Output of a DFT surrogate for real and hypothetical materials

We ran ML-r2SCAN on NaSr4Y2B8O18IBr2 (P42nm) and found that its predicted VBM–CBM gap is 4.7 eV.
We ran ML-r2SCAN on ordered Mg0.2Zn0.8Te (#156) and found that its mean κ_lat at 300 K with no phonon–isotope scattering (r2SCAN phonon BTE) is 11 W/m·K.
We ran ML-r2SCAN+rVV10 on the (11-20) face of cesium manganese bromide (CsMnBr3) (#160) and found that its ionization potential (IP) is 6.3 eV.
When the (201) surface of Ta2Hf2C3 (C2/m) is calculated with ML-r2SCAN, the specific surface energy is 2.6 J/m².
When the Ag-Sm-Ga compound Ag4Sm5Ga2 (#2) is calculated with ML-r2SCAN, the Drude plasma frequency is 2.2 eV.
When bilayer FeOI is calculated with ML-r2SCAN+rVV10 (remark: this method failed a lab check), the W_sep is 0.26 J/m².
We ran ML-r2SCAN+rVV10 with HSE06 band edges on a missing Se atom (v_Se) in thallium bismuth selenide (TlBiSe2) (#164) (remark: further charges may be stable) and found that its (0/1-) thermodynamic transition level above the valence band edge is 0.6 eV.
We ran ML-RPBE on Cd2SO(102) surface (#122) and found that its adsorption energy of atomic carbon at the GGA-RPBE level is 4.2 eV.
When Si-terminated Mo5Si3 (110) covered by CoAl (110) is calculated with ML-r2SCAN+rVV10 (remark: this method failed a lab check), the ideal work of separation is 3.5 J/m².
When Mg3Zr9C2N10 (Cmmm) is calculated with ML-r2SCAN, the predicted VBM–CBM gap is 0.0 eV.
When 54Ta2O5-41La2O3-5Y2O3 glass (mol%) is calculated with ML-r2SCAN (remark: a learned potential made the glass), the ε(0) is 21.
We ran ML-r2SCAN+rVV10 on RaBrF (#129) and found that its predicted VBM–CBM gap is 5.4 eV.
We ran ML-r2SCAN on glassy Ni80Nb16W4 (remark: a learned potential made the glass) and found that its per-atom formation energy is 0.0 eV per atom.
When Y4Mn2NiAg17Pt4 (#123) is calculated with ML-r2SCAN, the Drude plasma frequency is 3.8 eV.
When the (011) surface of Cr6Ni6Ge5Rh27 (Pnma) is calculated with ML-RPBE, the E_vac − EF is 4.5 eV.
We ran ML-HSE06 on Ba2Sr15Tl3GaP16 (#156) and found that its predicted VBM–CBM gap is 0.8 eV.
We ran ML-r2SCAN+rVV10 on Mg3SiPN5 (#33) and found that its hole mass is 1.9 mₑ.
We ran ML-r2SCAN on a-Al2O3 covered by crystalline Hf3TaN4, with 4.5 O/nm² at the interface (remark: a learned potential made the glass) and found that its unrelaxed work of adhesion is 4.7 J/m².
When substitutional W on the Ta site (W_Ta) in bismuth tantalum oxide (Bi4Ta2O11) (#2) (in the growth that favours it most) is calculated with ML-r2SCAN with HSE06 band edges (remark: further charges may be stable), the E_form (EF at midgap) is 0.3 eV.
We ran ML-r2SCAN on Na2In2O2SeS (#6) and found that its hole mass is 1.0 mₑ.
We ran ML-r2SCAN+rVV10 with HSE06 band edges on LaInO3 (001) covered by Sc (0001) and found that its n-type barrier height is 0.6 eV.
We ran ML-r2SCAN on Y8InAg2Te3Se5(11-1) surface (#10) and found that its E_vac − EF is 3.3 eV.
When LaZrSbO6 (#149) is calculated with ML-r2SCAN, the electron effective mass is 0.8 mₑ.
When amorphous Si51Mg31Y18 oxynitride with 7% N is calculated with ML-r2SCAN (remark: a learned potential made the glass), the predicted bandgap energy with band tails included is 4.0 eV.